{"formula": "Ag3SbS3", "sg": "R3c", "xc": "ML-r2SCAN meta-GGA", "phonon free energy F_ph(600 K) [meV/atom]": -211}
{"formula": "InGaCoF6", "sg": "P312", "xc": "ML-r2SCAN+U", "phonon free energy F_ph(600 K) [meV/atom]": -118}
{"formula": "AgSc(CO3)2", "sg": "C2/c", "xc": "ML-r2SCAN meta-GGA", "phonon free energy F_ph(600 K) [meV/atom]": -10}
{"formula": "Sc10Al3Mo2Au24", "sg": "Cmmm", "xc": "ML-r2SCAN meta-GGA", "phonon free energy F_ph(600 K) [meV/atom]": -209}
{"formula": "Sr2BiAsO6", "sg": "Fm-3m", "xc": "ML-r2SCAN+U", "phonon free energy F_ph(600 K) [meV/atom]": -92}
{"formula": "Nb4Ni4Si7", "sg": "I4/mmm", "xc": "ML-r2SCAN meta-GGA", "phonon free energy F_ph(600 K) [meV/atom]": -84}
{"formula": "Rb5ErO4", "sg": "Pmmn", "xc": "ML-r2SCAN meta-GGA", "phonon free energy F_ph(600 K) [meV/atom]": -180}
{"formula": "RbDy2GaB4O11", "sg": "Fd-3m", "xc": "ML-r2SCAN meta-GGA", "phonon free energy F_ph(600 K) [meV/atom]": -1}
{"formula": "GaGeSbO6", "sg": "P42nm", "xc": "ML-r2SCAN meta-GGA", "phonon free energy F_ph(600 K) [meV/atom]": -12}
{"formula": "ZnIn2O4", "sg": "P4122", "xc": "ML-r2SCAN meta-GGA", "phonon free energy F_ph(600 K) [meV/atom]": -66}
{"formula": "Be3Si2Rh2W4C", "sg": "Amm2", "xc": "ML-r2SCAN meta-GGA", "phonon free energy F_ph(600 K) [meV/atom]": -63}
{"formula": "MnV3O8", "sg": "P63mc", "xc": "ML-r2SCAN meta-GGA", "phonon free energy F_ph(600 K) [meV/atom]": -21}